{"formula": "AgGaTe2(101) with a CoAl(111) overlayer", "xc": "ML-r2SCAN+rVV10", "shortest interatomic distance across the interface [angstrom]": 2.34}
{"formula": "Cu(110) with a TiGe2(010) overlayer, lattice match 2", "xc": "ML-r2SCAN+rVV10", "shortest interatomic distance across the interface [angstrom]": 2.33}
{"formula": "ZnAs(010) with a ZrSi2(010) overlayer", "xc": "ML-r2SCAN+rVV10", "shortest interatomic distance across the interface [angstrom]": 2.49}
{"formula": "ScAlO3(001) with a Cr2AlC(0001) overlayer", "xc": "ML-r2SCAN+rVV10", "shortest interatomic distance across the interface [angstrom]": 1.98}